Estimated by a model fitted to DFT

zinc-blende GaAs, Ga_As-Na_Ga pair | surrogate HSE06 (remark: shallow levels aren't counted) | transition level above valence band (+1/0): 0.27 eV